- junction between AlAs and Al$_x$Ga$_{1-x}$As (x = 0.0625) on a (001) InP substrate: ML-HSE06 + spin-orbit coupling (remark: this method failed a lab check) VBO (AlAs − Al$_{0.0625}$Ga$_{0.9375}$As) -0.55 eV
- K$_5$WO$_6$ (space group Cm): ML-DFT-r2SCAN m$_e$* 14.1 m₀
- PtHf$_8$P$_4$Te$_8$ (space group R$\bar{3}$m): ML-DFT-r2SCAN E$_{form}$ -1.09 eV/atom
- holmium oxysulfide(001) (space group I4/mmm): ML-DFT-r2SCAN (remark: 4f levels left out) E$_{vac}$ − E$_{VBM}$ 6.73 eV
- P-3m1 TiSe2(0001) on Pbca HfO2(010): ML-r2SCAN+rVV10 with HSE06 band edges (remark: this method failed a lab check) Schottky barrier Φ$_n$ 3.09 eV
- Li6HfCu3PS5 (space group P21/m): ML-DFT-r2SCAN lattice contribution to the thermal conductivity at 300 K (directional average, single isotope per element, r2SCAN + BTE) 1.41 W m⁻¹ K⁻¹
- MnCo$_4$Ti$_5$(120) (space group P4/m): ML-DFT-r2SCAN surface energy σ 2.52 J/m^2
- Pd3Rh2Sn3 (space group P-62m): ML-DFT-r2SCAN Drude plasma frequency 4.15 eV
- KNaTe (space group Pnma), at 300 K: ML-r2SCAN+rVV10 isotopically pure lattice thermal conductivity 1.59 W m⁻¹ K⁻¹
- amorphous Si36H64 at 1.748 g/cm³: ML-r2SCAN+rVV10 (remark: a learned potential made the glass) Young modulus 39.6 GPa
- amorphous Zr40Ge31Si21La8 oxide: ML-r2SCAN+rVV10 (remark: a learned potential made the glass) ΔE$_f$ -2.91 eV/atom
- P-3m1 BaMg2P2(10-11) on Fm-3m NaCl(100), fit 2: ML-r2SCAN+rVV10 with HSE06 band edges VBO (BaMg$_2$P$_2$ − NaCl) 3.87 eV
- Ca$_5$BiGe$_2$ (space group I4/mcm): ML-DFT-r2SCAN predicted energy band gap 0.00 eV
- Mo$_3$Al$_2$C (space group P4$_1$32), neutral Al-site vacancy ($\mathrm{V_{Al}}$), Al-rich regime: ML-DFT-r2SCAN defect formation enthalpy ΔH$_f$ 1.63 eV
- SbFe$_3$As$_4$ (space group Pm): ML-DFT-r2SCAN Drude plasma frequency 1.66 eV
- Ca$_3$Hf$_4$TlVO$_{14}$ (space group Pnma): ML-DFT-r2SCAN incompressibility 156 GPa